## Mg₃Sr₂Si₂(001) surface (space group C2/m, no. 12)
ML-r²SCAN results
WF: 2.97 eV

## Fe₁₇Pr₂Si₃P₂C₂(110) surface (space group Cmcm, no. 63)
ML-r²SCAN results
WF: 3.58 eV

## Re₂TiS₂(10-10) surface (space group P6₃/mmc, no. 194)
ML-r²SCAN results
WF: 4.53 eV

## ZnTi₂N MAX phase(10-10) surface
ML-GGA-PBEsol results
WF: 3.72 eV